Properties predicted by machine learning for known or invented materials (not first-principles results)

- ZrZn8Se9S [P21]: ML-HSE electronic dielectric constant 6.05
- Cs₂MoO₃ [P321]: ML-r2SCAN and r2SCAN+rVV10 electronic dielectric constant 3.41
- Cd₃S₄TeZn₂ [Imm2]: ML-r2SCAN and r2SCAN+rVV10 electronic dielectric constant 6.15
- H₇Na₃Os [P4₂/mnm]: ML-r²SCAN electronic dielectric constant 3.17
- La₃O₁₄PbW₄ [C2/m]: ML-HSE06, on the structure from r2SCAN electronic dielectric constant 6.36
- GeB2S3 [P21/c]: ML-HSE electronic dielectric constant 6.11
- NaLa2SbO6 [P21/c]: ML-HSE electronic dielectric constant 3.73
- GaInO₅Sr₂ [P6₃/mmc]: ML-r²SCAN r2SCAN electronic dielectric constant 3.60
- Br₇F₁₄Pd₂Pt₄Tl [P2]: ML-r2SCAN+U and HSE06 electronic dielectric constant 4.00
- O₄PbSiSr [P2₁2₁2₁]: ML-HSE electronic dielectric constant 3.64
- Sm2Gd2Cu2TiO10 [P21/c]: ML-HSE06, on the structure from r2SCAN+U electronic dielectric constant 4.79
- B₂CsFrNa₄S₆ [P1]: ML-r²SCAN r2SCAN electronic dielectric constant 3.30